Neural-network predictions for possibly hypothetical materials (not calculations).

With an ML model of a learned potential, we obtain for amorphous As26Ga23S39Se12 a specific mass of 3.73 g/cm3.

With ML-r²SCAN, we obtain for the Ge_Ru + Ru_Ge antisite pair in Ge2 Ru1 in I4/mmm, #139 (charge: 0) a formation energy of a close antisite pair of 3.23 eV.

Calculations on a film of Ca5Si3 on AlN (0001) with ML-r2SCAN with HSE06 band edges (remark: this method failed a lab check) yield an electron injection barrier of 2.04 eV.

With ML-r2SCAN, with HSE06's ε∞, we obtain for Si2Be3V2O12 in I41/acd a static relative permittivity of 9.1.

With ML-r²SCAN, we obtain for As2 Ga2 Te1 Zn1 in Imm2, #44 a formation energy per atom of -0.46 eV per atom.

With ML-r2SCAN+rVV10, we obtain for Dy9 F11 O8 in P6_3/mmc, #194 a formation energy per atom of -3.92 eV per atom.

With ML-r²SCAN, we obtain for Cs1 In1 O2 in C2/c, #15 an electronic contribution to the dielectric constant from r2SCAN of 3.36.

With ML-r2SCAN with HSE06's shift, we obtain for amorphous Hf69Mg17Ti8Al6 oxide (remark: a learned potential made the glass; this method failed a lab check) a predicted Tauc optical gap of 4.47 eV.

With ML-r2SCAN+rVV10, we obtain for P-4m2 InGaP2 (100) [zincblende (110)] deposited on P-3m1 Rb2PtC2 (10-10) (remark: this method failed a lab check) an ideal work of separation of 0.32 J/m^2.

Calculations on the (001) surface of KP3O7 in C2/m with ML-RPBE yield a RPBE adsorption energy of S of 1.41 eV.

With ML-r²SCAN, we obtain for crystalline PdW on amorphous HfO2 with 7 O/nm² between them (remark: a learned potential made the glass) an unrelaxed Wad of 2.36 J/m^2.

Calculations on Au3 Be3 Ti1 in P31m, #157 with ML-HSE06 yield a predicted bandgap of 0.00 eV.

With ML-r²SCAN, we obtain for Cd1 F8 K3 Tl3 in R-3m, #166 a hole effective mass of 3.7 mₑ.

With ML-HSE06, we obtain for ordered Rb0.5Li0.5O in P2_1/m, #11 a predicted bandgap of 4.32 eV.

With ML-r2SCAN+rVV10, we obtain for a bilayer of PaAgP2S6 (remark: this method failed a lab check) a W_sep of 0.259 J/m^2.

With ML-r²SCAN, we obtain for a film of Ta2Ni on Si (111) an interface energy E_int of 0.09 J/m^2.

Calculations on GaAs0.5P0.5/Sn on InP0.875Sb0.125(001) with ML-HSE06 + SOC (remark: this method failed a lab check) yield a valence band offset of GaAs0.5P0.5 with respect to Sn of -0.25 eV.

Calculations on Ca1 F6 Ge1 In1 in P312, #149 with ML-r²SCAN yield a G-modulus of 8.3 GPa.

With ML-r2SCAN+rVV10 with HSE06 band edges, we obtain for the hydrogen interstitial (H_i) in As1 Ba1 Se3 in P2_1/c, #14 (under the most favorable growth conditions for the defect) (remark: further charges may be stable) a formation energy (EF = Eg/2) of 1.47 eV.

Calculations on Pna21 CdP2(010) on Pnna GeAsSe(001) with ML-r2SCAN+rVV10 (remark: this method failed a lab check) yield an ideal work of separation of 0.34 J/m^2.

With ML-HSE06, we obtain for RbTaZn3S2O12 in P21 an optical permittivity ε_opt of 2.68.

With ML-r²SCAN, we obtain for the (310) surface of Al24 Ga1 O48 Sc7 in C2/m, #12 a valence band maximum below the vacuum level of 6.60 eV.

Calculations on the Pcca BiGaO3 (001)/Cmcm Ta3N5 (001) interface with ML-r2SCAN+rVV10 with HSE06 band edges yield a valence band offset of BiGaO3 with respect to Ta3N5 of -0.96 eV.

With ML-r2SCAN+rVV10, we obtain for the (10-14) surface of HgCdS2 in R3m (from the bulk band edges) a valence band maximum below the vacuum level of 5.86 eV.

Calculations on an amorphous SiO2–HfO2 dielectric stack incorporating a layer of Ti–V–O with cation fractions of 75% Ti and 25% V with ML-r²SCAN (remark: a learned potential made the glass; this method failed a lab check; the HfO2 is largely crystalline) yield a ΔVth of -0.172 V.

With ML-r²SCAN, we obtain for the (110) surface of O1 Te1 Zn2 in I-42d, #122 a valence band maximum below the vacuum level of 5.43 eV.

With ML-r2SCAN+D3, we obtain for melt-quenched amorphous Ga0.14Ge0.34Se0.52 (remark: a learned potential made the glass) an energy of formation per atom of -0.26 eV per atom.

Calculations on GaSiH3CO3 in P-1, #2 with ML-r2SCAN+D4 yield a compression modulus of 25.5 GPa.

With ML-r2SCAN, quasi-harmonic to first order, we obtain for Pd2 Sr1 in Fd-3m, #227 a direction-averaged linear expansion coefficient αL(300 K) computed with the r2SCAN functional of 14.1 ×10⁻⁶ K⁻¹.

With ML-r2SCAN+rVV10, we obtain for Fm-3m LaH2 (111) deposited on Pm-3m Pd3Sn (110) (remark: this method failed a lab check) an ideal work of separation of 2.58 J/m^2.

Calculations on HgZnS2 in P3m1 with ML-r2SCAN and r2SCAN+rVV10 yield an optical permittivity ε_opt of 7.02.

Calculations on the (001) surface of Sm10 Te19 in P4_2/n, #86 with ML-r2SCAN+rVV10 yield an E_vac − EF of 4.97 eV.